ML estimates (not calculations).

With ML-HSE, we obtain for a substitutional vanadium impurity at the Sn site in RbCuZnSnSe$_4$ (space group I$\bar{4}$, No. 82) (remark: further charges may be stable) an E(+/0) - E$_{VBM}$ of 0.0 eV.
With ML-HSE, we obtain for a substitutional Cl impurity at the O site (ClO) in magnesium zinc oxide Mg$_2$ZnO$_3$ (space group Cmc2$_1$, No. 36) (remark: further charges may be stable) an E(+/0) - E$_{VBM}$ of 4.2 eV.
With ML-HSE, we obtain for La on Hg's site in Ag2HgSnTe3S (space group Cm) (remark: further charges may be stable) an E(+/0) - E$_{VBM}$ of 0.5 eV.
Calculations on interstitial O (O$_{\mathrm{i}}$) in KTmSb$_2$Pb$_2$O$_9$ (space group P$\bar{1}$, No. 2) with ML-HSE (remark: further charges may be stable; 4f levels left out) yield an E(+/0) - E$_{VBM}$ of 0.7 eV.
With ML-r²SCAN with HSE06 band edges, we obtain for a substitutional Ca impurity at the Ba site (Ca$_{\mathrm{Ba}}$) in BaAg$_2$MgV$_2$O$_8$ (space group P$\bar{3}$, No. 147) (remark: further charges may be stable) an E(+/0) - E$_{VBM}$ of 0.7 eV.
With ML-HSE, we obtain for a vacant O site (VO) in Mg$_2$PO$_3$F (space group C2/c, No. 15) (remark: further charges may be stable) an E(+/0) - E$_{VBM}$ of 1.9 eV.
With ML-HSE, we obtain for a substitutional Sc impurity at the Yb site (Sc$_{\mathrm{Yb}}$) in ytterbium vanadium oxide YbVO$_4$ (space group C2/c, No. 15) (remark: further charges may be stable) an E(+/0) - E$_{VBM}$ of 0.5 eV.
Calculations on a substitutional Br impurity at the Se site (BrSe) in rubidium selenide Rb$_2$Se$_2$ (space group P$\bar{6}$2m, No. 189) with ML-HSE (remark: further charges may be stable) yield an E(+/0) - E$_{VBM}$ of 0.5 eV.